Properties predicted by machine learning for materials that may not exist (not simulated directly)

ML-r²SCAN predicts that a (112̄1)-oriented surface of trigonal LiCrTe₂ in P3̄m1 has a surface energy of 0.4 J/m2.
ML-r²SCAN+rVV10 with HSE06 band edges gives Au(111) on LaAlO3(10−10) (rhombohedral perovskite structure) an electron barrier of 2.6 eV.
ML-r²SCAN with hybrid band edges gives the Al₀.₇B₀.₃O₁.₅/1L-MoTe₂ interface (remark: a learned potential made the glass; this method failed a lab check) an electron barrier of 1.9 eV.
an ML model of the study of adsorption in HSE06+D4 (starting from r²SCAN's structures) gives the (001) surface of AlRh2 in P41212 an adsorption energy of O by HSE06+D4 of 0.0 eV.